Within ML-r²SCAN+rVV10 with HSE06 band edges, Rh(111)/Sr-terminated SrHfO3(010) (orthorhombic perovskite type) is found to have an Ec − EF at the interface of 2.8 eV.
Ir(111)/LaAlO3(10−10) (rhombohedral perovskite type) was studied in ML-r²SCAN+rVV10 with HSE06 band edges, where its Ec − EF at the interface equals 2.6 eV.
CoAl(110)/MgGa2O4(001) (spinel type) was studied in ML-r²SCAN+rVV10 with HSE06 band edges, where its Ec − EF at the interface equals 1.4 eV.
Os(0001)/ZnO(11−20) (wurtzite type) was studied in ML-r²SCAN+rVV10 with HSE06 band edges, where its Ec − EF at the interface equals 0.2 eV.
Within ML-r²SCAN+rVV10 with HSE06 band edges, Sn(100)/In2O3(01−12) (corundum structure) is found to have an Ec − EF at the interface of -0.3 eV.
Ni(001) on Ga2O3(11−20) (corundum structure) was studied in ML-r²SCAN+rVV10 with HSE06 band edges, where its Ec − EF at the interface equals 0.9 eV.
V(110)/GeO2(101) (rutile structure) was studied in ML-r²SCAN+rVV10 with HSE06 band edges, where its Ec − EF at the interface equals 0.4 eV.
Within ML-r²SCAN+rVV10 with HSE06 band edges, Ag(001)/ScN(001) (rock salt type) is found to have an Ec − EF at the interface of -0.1 eV.
Co(0001) on BeAl2O4(100) (olivine structure) was studied in ML-r²SCAN+rVV10 with HSE06 band edges, where its Ec − EF at the interface equals 5.1 eV.
Within ML-r²SCAN+rVV10 with HSE06 band edges, Sb(0001)/HfSiO4(100) (zircon type) is found to have an Ec − EF at the interface of 2.7 eV.
Within ML-r²SCAN+rVV10 with HSE06 band edges, W(110)/LaGaO3(120) (orthorhombic perovskite type) is found to have an Ec − EF at the interface of 2.0 eV.
Within ML-r²SCAN+rVV10 with HSE06 band edges, Cu(111) on Zr-ended CaZrO3(010) (orthorhombic perovskite structure) is found to have an Ec − EF at the interface of 2.3 eV.